Properties predicted by machine learning for known or invented materials (not simulated directly).

Li2BeC6H3 (P-3c1), (10-16) surface by ML-RPBE -> energy of hydrogen adsorption with the revised Perdew–Burke–Ernzerhof (RPBE) functional -0.25 eV